formula & space group & method & result \\
\hline
Ti$_{13}$Si$_3$C$_3$N$_4$ & P4$_2$/mmc & ML-DFT-r2SCAN & interband part of Im ε(ω) at a photon energy of 1.25 eV 26.8 \\
Sr$_2$Au$_5$Cu$_2$ & Pna2$_1$ & ML-DFT-r2SCAN & R(650 nm) 59.5 % \\